| Crystal | Method | Remark | Electron barrier height [eV] |
|---|---|---|---|
| single-layer Sb₂Te₃ on a PtTe electrode | ML-r2SCAN+rVV10 with HSE06 band edges | this method failed a lab check | 0.2 |
| single-layer MoSSe (Se side down) on a Pb(110) electrode | ML-r2SCAN+rVV10 with HSE06 band edges | this method failed a lab check | 0.6 |
| single-layer SnS on a Pb(111) electrode | ML-r2SCAN+rVV10 with HSE06 band edges | this method failed a lab check | 0.8 |
| monolayer PtS2 on Ag(110) | ML-r2SCAN+rVV10 with HSE06 band edges | this method failed a lab check | 0.8 |
| single-layer ZrS₂ on a Co(10-10) electrode | ML-r2SCAN+rVV10 with HSE06 band edges | this method failed a lab check | 0.5 |
| single-layer GeSe on a Pd(111) electrode | ML-r2SCAN+rVV10 with HSE06 band edges | this method failed a lab check | 0.9 |
| monolayer GaS on Cu(100) | ML-r2SCAN+rVV10 with HSE06 band edges | this method failed a lab check | 0.6 |
| single-layer MoS₂ on a Tl(0001) electrode | ML-r2SCAN+rVV10 with HSE06 band edges | this method failed a lab check | 0.2 |
| single-layer WS₂ on a VS₂ electrode | ML-r2SCAN+rVV10 with HSE06 band edges | this method failed a lab check | 1.7 |
| single-layer α-In₂Se₃ (octahedral In down) on a Rh(100) electrode | ML-r2SCAN+rVV10 with HSE06 band edges | this method failed a lab check | -0.1 |
| single-layer h-BN on a Sb(01-12) electrode | ML-r2SCAN+rVV10 with HSE06 band edges | this method failed a lab check | 3.0 |
| single-layer ZrS₃ on an IrTe₂ electrode | ML-r2SCAN+rVV10 with HSE06 band edges | this method failed a lab check | 0.4 |